These calculated values have been blurred a little, so none is exact.

The approximate HSE06 data give the segregation energy (from the interior of Si) for In substituting for Ge or Si at the Si0.5Ge0.5/Si(001) heterointerface (1.69×10¹⁴ per cm²) (remark: the alloy is an ordered stand-in) as about -0.32 eV.
Approximate HSE06 segregation energy (from the interior of InP) for Bi in place of As or P at the interface of In0.5Ga0.5As on InP(001) (1.43×10¹⁴ per cm²): about -0.02 eV.
What does approximate r²SCAN give for the segregation energy (from the interior of GaAs) of N in place of As or P at the interface of In0.5Ga0.5P on GaAs(001) (1.56×10¹⁴ per cm²)? about -0.3 eV.
Question: For the Zn-on-Al or Zn-on-Ga substitutional defect at the interface of Al0.25Ga0.75As on (001) GaAs (0.78×10¹⁴ per cm²), what is the segregation energy (from the interior of Al0.25Ga0.75As) in approximate r²SCAN? Answer: about -0.05 eV.
The short answer is that the approximate r²SCAN segregation energy (from the interior of Si0.75Ge0.25) for As substituting for Ge or Si at the Si0.75Ge0.25/Si(110) heterointerface (1.19×10¹⁴ per cm²) (remark: the alloy is an ordered stand-in) is -0.01 eV.
In this work, the segregation energy (from the interior of Si) for the Si0.5Ge0.5/Si(111) interface containing H interstitials (1.95×10¹⁴ per cm²) (remark: the alloy is an ordered stand-in) at the approximate HSE06 level is 0.0 eV.
The segregation energy (from the interior of Si) obtained with approximate r²SCAN for P in place of Ge or Si at the interface of Si0.5Ge0.5 on Si(001) (1.69×10¹⁴ per cm²) (remark: the alloy is an ordered stand-in) is about 0.1 eV.
Note on P in place of N at the interface of AlN on GaN(0001) (2.85×10¹⁴ per cm²): segregation energy (from the interior of AlN) with approximate HSE06 is about -1.3 eV.
For the Si-on-Al or Si-on-In substitutional defect at the interface of In0.5Al0.5As on (001) InP (1.43×10¹⁴ per cm²), approximate HSE06 gives the segregation energy (from the interior of InP) as about -0.03 eV.
Property: segregation energy (from the interior of GaP); system: the GaP/Si(001) interface containing Br interstitials (0.84×10¹⁴ per cm²); approximate r²SCAN value: -0.25 eV.
The approximate r²SCAN functional places the segregation energy (from the interior of In0.5Al0.5As) for the Sb-on-As or Sb-on-P substitutional defect at the interface of In0.5Al0.5As on (001) InP (1.43×10¹⁴ per cm²) at about -0.07 eV.
The approximate r²SCAN result for the segregation energy (from the interior of In0.5Ga0.5As) of Sb_As at the In0.5Al0.5As/In0.5Ga0.5As(001) interface (0.72×10¹⁴ per cm²) is 0.05 eV.
